Estimates for ideal, clean interfaces

{"formula": "I41md NbP(001) on Pm-3m YPt3(100)", "xc": "ML-estimated r2SCAN+rVV10", "work of separation W_sep [J m⁻²]": 5.07}
{"formula": "Zr(0001)–bixbyite-structured In2O3(110) interface", "xc": "ML-estimated r2SCAN+rVV10", "remark": "this method failed a lab check: a work of adhesion's change between two substrates", "work of separation W_sep [J m⁻²]": 3.98}
{"formula": "R-3m Bi(01-15) on Fm-3m Mg2Ge(111)", "xc": "ML-estimated r2SCAN+rVV10", "remark": "this method failed a lab check: work of separation", "work of separation W_sep [J m⁻²]": 0.64}
{"formula": "SrN2O6(110) (Pa-3) with an YMg(110) (Pm-3m) overlayer", "xc": "ML-estimated r2SCAN+rVV10", "remark": "this method failed a lab check: work of separation", "work of separation W_sep [J m⁻²]": 3.32}
{"formula": "HgIn(01-12) (R-3m) with an Au(110) (Fm-3m) overlayer", "xc": "ML-estimated r2SCAN+rVV10", "work of separation W_sep [J m⁻²]": 1.97}
{"formula": "Pnma PdGe(111) on Fm-3m Cu(100)", "xc": "ML-estimated r2SCAN+rVV10", "work of separation W_sep [J m⁻²]": 2.62}
{"formula": "P63/mmc Nb2GaC(10-10) on F-43m CdSe(110)", "xc": "ML-estimated r2SCAN+rVV10", "remark": "this method failed a lab check: work of separation", "work of separation W_sep [J m⁻²]": 0.96}
{"formula": "Ti2C(110) (Fd-3m) with an Ag(110) (Fm-3m) overlayer", "xc": "ML-estimated r2SCAN+rVV10", "work of separation W_sep [J m⁻²]": 3.41}
{"formula": "Nb3Te(111) (Pm-3n) with a RuB2(001) (Pmmn) overlayer", "xc": "ML-estimated r2SCAN+rVV10", "work of separation W_sep [J m⁻²]": 4.4}
{"formula": "Pm-3m TbHg(111) on I4/mmm Y2BiO2(101)", "xc": "ML-estimated r2SCAN+rVV10", "work of separation W_sep [J m⁻²]": 1.88}
{"formula": "BaSnF6(01-12) (R-3) with a P2O5(100) (Pnma) overlayer", "xc": "ML-estimated r2SCAN+rVV10", "work of separation W_sep [J m⁻²]": 0.54}
{"formula": "Sr(111)–LaScO3(001) interface", "xc": "ML-estimated r2SCAN+rVV10", "remark": "this method failed a lab check: a work of adhesion's change between two substrates", "work of separation W_sep [J m⁻²]": 0.8}
{"formula": "Cu2HgSiSe4(010) (Pmn21) with a MoP(10-10) (P-6m2) overlayer", "xc": "ML-estimated r2SCAN+rVV10", "remark": "this method failed a lab check: work of separation", "work of separation W_sep [J m⁻²]": 0.86}
{"formula": "Pt3Si(11-1) (C2/m) with an InBi(102) (P4/nmm) overlayer", "xc": "ML-estimated r2SCAN+rVV10", "work of separation W_sep [J m⁻²]": 1.89}
{"formula": "Ba5Nb4O15(0001) (P-3m1) with a NiPS3(001) (C2/m) overlayer", "xc": "ML-estimated r2SCAN+rVV10", "work of separation W_sep [J m⁻²]": 0.46}
{"formula": "Ca2GeO4(010) (Pnma) with a Si(100) (Fd-3m) overlayer", "xc": "ML-estimated r2SCAN+rVV10", "work of separation W_sep [J m⁻²]": 1.84}
{"formula": "TiSi2(001) (Cmcm) with a Ta2GaC(0001) (P63/mmc) overlayer", "xc": "ML-estimated r2SCAN+rVV10", "work of separation W_sep [J m⁻²]": 4.6}
{"formula": "W(100) (Pm-3n) with a WC(11-20) (P-6m2) overlayer", "xc": "ML-estimated r2SCAN+rVV10", "work of separation W_sep [J m⁻²]": 5.99}
{"formula": "P4/nmm SnO(001) on Fm-3m Cs2ZrCl6(100)", "xc": "ML-estimated r2SCAN+rVV10", "work of separation W_sep [J m⁻²]": 0.19}
{"formula": "YMg(100) (Pm-3m) with a Nb3Ge(111) (Pm-3n) overlayer", "xc": "ML-estimated r2SCAN+rVV10", "work of separation W_sep [J m⁻²]": 2.84}
{"formula": "Fddd RuAl2(001) on Fm-3m PbTe(111)", "xc": "ML-estimated r2SCAN+rVV10", "work of separation W_sep [J m⁻²]": 1}
{"formula": "I41/amd TiO2(112) on P42/mnm GeO2(100)", "xc": "ML-estimated r2SCAN+rVV10", "work of separation W_sep [J m⁻²]": 0.44}
{"formula": "Fd-3m C(111) on I4/mmm Sr4P2O(101)", "xc": "ML-estimated r2SCAN+rVV10", "work of separation W_sep [J m⁻²]": 0.64}
{"formula": "HfSiO4(110) (I41/amd) with a RuB2(001) (Pmmn) overlayer", "xc": "ML-estimated r2SCAN+rVV10", "remark": "this method failed a lab check: work of separation", "work of separation W_sep [J m⁻²]": 1.47}